Estimates for ideal, clean interfaces

At the ML-r2SCAN+rVV10 level, F-43m BAs (111)B covered by P4/mmm TiAl (001) (remark: this method failed a lab check: work of separation) shows a work of separation of 3.9 J/m².
At the ML-r2SCAN+rVV10 level, Fm-3m Rb2PbCl6 (100) covered by P6_3/mcm Mn5Ge3 (10-10) (remark: this method failed a lab check: work of separation) shows a work of separation of 0.76 J/m².
At the ML-r2SCAN+rVV10 level, P6_3/mmc La (0001) covered by I4/mmm MoSi2 (110) shows a work of separation of 2.94 J/m².
According to ML-r2SCAN+rVV10, Fd-3m YPt2 (100) covered by Pm-3m MgAu (111) has a work of separation of 2.5 J/m².
At the ML-r2SCAN+rVV10 level, P6_3/mmc Ru (0001) covered by P6_3/mmc Ti (0001) shows a work of separation of 5.82 J/m².
At the ML-r2SCAN+rVV10 level, Fm-3m ScN (100) covered by P-6m2 WC (11-20) (remark: this method failed a lab check: work of separation) shows a work of separation of 1.81 J/m².
According to ML-r2SCAN+rVV10, Fd-3m Gd2Ti2O7 (100) covered by P4/nmm Ba2OTe (001) has a work of separation of 0.66 J/m².
According to ML-r2SCAN+rVV10, Fm-3m PbSe (111) covered by F-43m InP (111)B has a work of separation of 1.08 J/m².
At the ML-r2SCAN+rVV10 level, Fm-3m Rb2Se (111) covered by Pm-3m LaB6 (111) (remark: this method failed a lab check: work of separation) shows a work of separation of 0.8 J/m².
According to ML-r2SCAN+rVV10, Fm-3m CaSe (100) covered by Pbca PdSe2 (001) has a work of separation of 0.55 J/m².
According to ML-r2SCAN+rVV10, P6_3/m Si3N4 (11-20) covered by P4_2/mnm Ti2N (110) (remark: this method failed a lab check: work of separation) has a work of separation of 2.92 J/m².
According to ML-r2SCAN+rVV10, R-3m Bi2Te3 (0001) covered by P6/mmm YCo5 (0001) (remark: this method failed a lab check: work of separation) has a work of separation of 1.54 J/m².
According to ML-r2SCAN+rVV10, Pm-3m PrMg(110) on Fm-3m ZrN(100) has a work of separation of 1.89 J/m².
According to ML-r2SCAN+rVV10, P6_3/mmc ZrNi3 (10-10) covered by I4/mmm Gd2BiO2 (001) has a work of separation of 2.88 J/m².
According to ML-r2SCAN+rVV10, F-43m ZrCoBi (110) covered by P4_2/mnm TiO2 (110) has a work of separation of 2.02 J/m².
At the ML-r2SCAN+rVV10 level, P6_322 Ni3N (10-11) covered by I4/mcm Mo2B (101) shows a work of separation of 5.56 J/m².